Compound, Space group, Theory, Remark, Result
ZrO2 covered by MoSb3, -, ML-r2SCAN, a learned potential made the glass, work of separation with slabs frozen at the interface geometry 0.3 J m-2
Ga4TeSe7(001) surface, No. 12, ML-RPBE, -, COOH adsorption energy (RPBE) 0.5 eV
Ra3Ga2O5F2, No. 139, ML-r2SCAN, without LO-TO splitting, highest phonon wavenumber at q = 0 (without LO–TO splitting) 591 cm-1
Rh2FeGe(331) surface, No. 225, ML-r2SCAN, -, work function 4.5 eV